Estimates for ideal, clean interfaces

Pm-3m BaMoO3(100) on Pnma YScO3(110) | ML-estimated r2SCAN+rVV10 (remark: this method failed a lab check: work of separation) | work of separation 1.39 J/m²
Fm-3m Al(110) on I-42d CdSnAs2(110) | ML-estimated r2SCAN+rVV10 (remark: this method failed a lab check: work of separation) | work of separation 1.04 J/m²